* 2L-ThTe2: ML-r²SCAN+rVV10 (remark: this method failed a lab check) reversible work of separation per unit interface area 0.255 J/m^2
* a-W–Sb–Se–S (18 at.% W, 25 at.% Sb, 9 at.% Se and 48 at.% S): ML-DFT (r2SCAN) (remark: a learned potential made the glass) static dielectric constant ε0 17.5
* Hg0.5625Zn0.4375S0.5Se0.5/Hg0.5Zn0.5S on GaAs(110): ML-HSE06 + SOC (remark: this method failed a lab check) valence band discontinuity ΔEv (positive if higher in the first layer) 0.44 eV
* film of Dy0.8Zn0.2O1.4 on 4H-SiC: ML-r²SCAN with hybrid band edges (remark: a learned potential made the glass; this method failed a lab check; 4f levels left out) conduction band discontinuity ΔEc (positive if higher in the insulator) -0.46 eV
* film of Pr0.9Sc0.1O1.5 on InP: ML-r²SCAN with hybrid band edges (remark: a learned potential made the glass; this method failed a lab check; 4f levels left out) conduction band discontinuity ΔEc (positive if higher in the insulator) 2.35 eV
* crystalline RuW gate electrode on ZrO2, interfacial oxygen 4.5 nm⁻²: ML-DFT (r2SCAN) (remark: a learned potential made the glass) unrelaxed work of adhesion 3.00 J/m^2
* β-Ga2O3/β-Al1.25In0.5Ga0.25O3 interface on a (001) β-Al0.25Ga1.75O3 substrate: an ML model of a dielectric-dependent hybrid + SOC (remark: this method failed a lab check) valence band discontinuity ΔEv (positive if higher in the first layer) 0.07 eV
* In0.375Ga0.625P/AlAs0.5P0.5 on Si0.75Ge0.25(110): ML-HSE06 + SOC (remark: this method failed a lab check) conduction band discontinuity ΔEc (positive if higher in the second layer) -0.30 eV
* K2MnO3 (P2_1/m, #11): ML-DFT (r2SCAN) shear modulus 22.5 GPa
* AgAl2O4Pd (R-3m, #166): ML-DFT (PBEsol) B0 189 GPa
* Ag3Hg (P4/mmm, #123): ML-r²SCAN+rVV10 shear modulus 22.0 GPa
* O14Ti3V4 (Pnnm, #58): ML-r²SCAN+U effective mass (holes) 7.6 m₀
* C7SnTe8Y16 (P-1, #2): ML-hybrid DFT (HSE06) estimated bandgap energy 0.00 eV
* LaCr9Si4 (I4/mcm), Cr and Si on each other's sites, charge: 0: ML-DFT (r2SCAN) antisite pair formation energy (nearby sites) 1.47 eV
* Bi2SbZr6 (P-62m, #189): ML-r²SCAN+rVV10 free-carrier plasma frequency 2.09 eV
* Al(111) (Fm-3m) on Li2Te(111) (Fm-3m): ML-r²SCAN+rVV10 with HSE06 band edges (remark: this method failed a lab check) Schottky barrier to the conduction band 1.57 eV